Estimated by a model fitted to DFT

[ML-HSE06] monoclinic HfO2, Li atom at an interstitial site beside an O vacancy: pair binding energy (v_O(-1) + Li_i(+1) → v_O–Li_i(0)) = 1.24 eV